Surrogate-model predictions

Task: estimate the estimated r2SCAN+rVV10 result for WC(10-10)/PtSi(011).
Answer: work of separation 2.61 J/m²

Task: estimate the estimated r2SCAN+rVV10 result for Tc(10-10)/Ru(10-11).
Answer: work of separation 5.65 J/m²

Task: estimate the estimated r2SCAN+rVV10 result for Pt3Sn(111) on top of TaN(10−10) (tungsten carbide type) (remark: this method has passed no lab check, and failed one on pairs that react).
Answer: work of separation 1.57 J/m²

Task: estimate the estimated r2SCAN+rVV10 result for Hf(0001)/Si(111) (remark: this method failed a lab check: work of separation).
Answer: work of separation 3.55 J/m²

Task: estimate the estimated r2SCAN+rVV10 result for Fe(110) on Sn-ended CaSnO3(010) (orthorhombic perovskite structure) (remark: this method failed a lab check: a work of adhesion's change between two substrates).
Answer: work of separation 2.4 J/m²

Task: estimate the estimated r2SCAN+rVV10 result for V(110) on ZnF2(100) (rutile structure) (remark: this method has passed no lab check, and failed one on pairs that react).
Answer: work of separation 2.57 J/m²

Task: estimate the estimated r2SCAN+rVV10 result for TiTc(100)/K3AuO(110) (remark: this method failed a lab check: work of separation).
Answer: work of separation 1.43 J/m²

Task: estimate the estimated r2SCAN+rVV10 result for Ca4Bi2O(001)/SnO2(110).
Answer: work of separation 1.25 J/m²

Task: estimate the estimated r2SCAN+rVV10 result for RbNdS2(10-14)/InSb(110).
Answer: work of separation 0.37 J/m²

Q: What does estimated r2SCAN+rVV10 give for ScPd3(100)/Pd20Te7(01-12)?
A: The work of separation is 3.25 J/m².

Task: estimate the estimated r2SCAN+rVV10 result for SrS2(001)/hexagonal CdS(10-10).
Answer: work of separation 0.66 J/m²

Q: What does estimated r2SCAN+rVV10 give for KO(010)/Ga2AsP(100) [zincblende (110)]?
A: The work of separation is 0.47 J/m².

Task: estimate the estimated r2SCAN+rVV10 result for Pm-3m ThTe(110) on Pm-3m HfIr3(111).
Answer: work of separation 3.2 J/m²

Task: estimate the estimated r2SCAN+rVV10 result for HoTl(100)/PbSe(100) (remark: this method failed a lab check: work of separation).
Answer: work of separation 1.92 J/m²

Task: estimate the estimated r2SCAN+rVV10 result for Pd(111) on top of rock salt-structured KBr(001) (remark: this method failed a lab check: a work of adhesion's change between two substrates).
Answer: work of separation 0.59 J/m²

Task: estimate the estimated r2SCAN+rVV10 result for ScGe2(021)/LaGa2(0001).
Answer: work of separation 2.52 J/m²